Rough figures, taken from calculations and perturbed at random.

For interstitial H next to interstitial H in cubic Y2O3 (Ia-3), we find the approximate HSE06 hybrid DFT association energy (neutral defects, > 0 is attractive) to be about 3.5 eV.
Approximate HSE06 hybrid DFT association energy (neutral defects, > 0 is attractive) for vanadium on the silicon site next to a vacancy on the carbon sublattice in 4H-CSi: about 1.76 eV.
Density functional theory with approximate HSE06 hybrid DFT puts the association energy (neutral defects, > 0 is attractive) for the hydrogen–hydrogen complex (H_i–H_i) in rock-salt MgO at 3.47 eV.
Next is the fluorine–fluorine complex (F_i–F_i) in zinc-blende Si0.5Ge0.5 (ordered alloy phase) (remark: F_i–F_i(0) can rearrange into a lower defect; F_i can rearrange into a lower defect), where approximate HSE06 hybrid DFT puts the association energy (neutral defects, > 0 is attractive) at about 1.61 eV.
Applied to the gallium–antimony complex (Ga_Si–Sb_Si) in zinc-blende Si0.5Ge0.5 (ordered alloy phase), approximate HSE06 hybrid DFT gives the association energy (neutral defects, > 0 is attractive) as about 1.73 eV.
For the gallium–sodium complex (Ga_Zn–Na_Zn) in B4 OZn (remark: a level of Na_Zn may be missing), the association energy (neutral defects, > 0 is attractive) at the approximate HSE06 hybrid DFT level of theory is 3.8 eV.
With approximate HSE06 hybrid DFT, the association energy (neutral defects, > 0 is attractive) for the bismuth–vacancy pair (E center) (Bi_Si–V_Si) in diamond cubic Si is about 2.0 eV.
The value we adopt for the approximate HSE06 hybrid DFT association energy (neutral defects, > 0 is attractive) of the chlorine–vacancy complex (Cl_O–V_Cu) in cuprite (Cu2O) (remark: the host may rearrange around v_Cu(0)) is 3.19 eV.
With exchange and correlation described by approximate HSE06 hybrid DFT, the association energy (neutral defects, > 0 is attractive) for F on O's site next to a vacancy of O in rutile GeO2 (P42/mnm) is about 0.4 eV.
Next is the hafnium–magnesium complex (Hf_Zr–Mg_Zr) in monoclinic O2Zr (#14), where approximate HSE06 hybrid DFT puts the association energy (neutral defects, > 0 is attractive) at 0.07 eV.
At the approximate HSE06 hybrid DFT level, the association energy (neutral defects, > 0 is attractive) for Si on In's site next to Si on In's site in CuAu-I ordered InGaAs2 (P-4m2, an ordered alloy) is -0.2 eV.
Result for the calcium–silicon complex (Ca_Ga–Si_Ga) in β-Ga2O3 (#12), approximate HSE06 hybrid DFT level, association energy (neutral defects, > 0 is attractive): about 3.7 eV.
Density functional theory with approximate HSE06 hybrid DFT puts the association energy (neutral defects, > 0 is attractive) for the beryllium–silicon complex (Be_Ga–Si_As) in zinc-blende AsGa at -0.05 eV.
Within the approximate HSE06 hybrid DFT approximation, the association energy (neutral defects, > 0 is attractive) for Ti on Zr's site next to interstitial F in monoclinic ZrO2 (P21/c) (remark: the host may rearrange around Ti_Zr–F_i(0); Ti_Zr–F_i can rearrange into a lower defect; the host may rearrange around F_i(0); F_i can rearrange into a lower defect) takes the value about 0.87 eV.
According to approximate HSE06 hybrid DFT, the association energy (neutral defects, > 0 is attractive) for N on S's site next to interstitial H in 2H-MoS2 (P63/mmc) equals about 3.22 eV.
For reference, the approximate HSE06 hybrid DFT association energy (neutral defects, > 0 is attractive) for the carbon–carbon complex (C_O–C_O) in ordered Hf0.5Zr0.5O2 (#7, ordered alloy phase) (remark: a level of C_O–C_O may be missing) is about 5.2 eV.
